Estimates for ideal, clean interfaces

ML-r2SCAN+rVV10 run on fcc Pt (110) with a rhombohedral Bi (0001) overlayer finished: work of separation per unit area = 2.63 J/m^2
ML-r2SCAN+rVV10 run on CsCl-type LiTl (100) with a hexagonal BaAg5 (0001) overlayer finished: work of separation per unit area = 1.38 J/m^2
ML-r2SCAN+rVV10 run on β-Mo2N (101) with a tetragonal TaMoN (001) overlayer finished: work of separation per unit area = 3.18 J/m^2
ML-r2SCAN+rVV10 run on Fm-3m ZrB12(100) on Pnma NiSi(001) finished: work of separation per unit area = 3.29 J/m^2
ML-r2SCAN+rVV10 run on orthorhombic MgTi2O5 (110) with a cubic LaTe (100) overlayer (remark: this method failed a lab check: work of separation) finished: work of separation per unit area = 1 J/m^2
ML-r2SCAN+rVV10 run on marcasite-type NiSb2 (101) with a hexagonal VP (10-10) overlayer finished: work of separation per unit area = 1.93 J/m^2
ML-r2SCAN+rVV10 run on hexagonal Li3P (0001) with a hexagonal LaZn5 (0001) overlayer (remark: this method failed a lab check: work of separation) finished: work of separation per unit area = 1.15 J/m^2
ML-r2SCAN+rVV10 run on α-Th (111) with an orthorhombic Mo2C (101) overlayer finished: work of separation per unit area = 3.89 J/m^2
ML-r2SCAN+rVV10 run on orthorhombic Y3Ge5 (001) with a rhombohedral Ni3Se2 (10-11) overlayer finished: work of separation per unit area = 1.48 J/m^2
ML-r2SCAN+rVV10 run on cubic V3Ge (100) with a cubic LaH2 (111) overlayer finished: work of separation per unit area = 2.22 J/m^2
ML-r2SCAN+rVV10 run on Pm-3m ErMg(110) on I41/a CaZnF4(001) (remark: this method failed a lab check: work of separation) finished: work of separation per unit area = 2.36 J/m^2
ML-r2SCAN+rVV10 run on tetragonal CuInS2 (110) with a trigonal Pr2O3 (0001) overlayer finished: work of separation per unit area = 0.89 J/m^2